Estimates from a network trained on simulations for real and hypothetical materials

hexagonal RuC(101̄2) slab (space group P6₃/mmc, no. 194)
functional: ML-DFT (r2SCAN)
work function: 4.89 eV